Surrogate-model predictions

ML-estimated r2SCAN+rVV10 predicts that the hexagonal Ru7B3(0001)/cubic Cs2TeCl6(111) interface (remark: this method failed a lab check: work of separation) has an ideal work of separation of 1.24 J/m².
ML-estimated r2SCAN+rVV10 predicts that the stannite Ag2ZnSnS4(110)/cubic RbF(100) interface has an ideal work of separation of 0.28 J/m².
ML-estimated r2SCAN+rVV10 predicts that I4/mmm MoSi2(001) on R-3 ZnPdF6(12-32) (remark: this method failed a lab check: work of separation) has an ideal work of separation of 4.4 J/m².
ML-estimated r2SCAN+rVV10 gives the L10 MnPt(110)/hexagonal Mo2GaC(0001) interface an ideal work of separation of 4.56 J/m².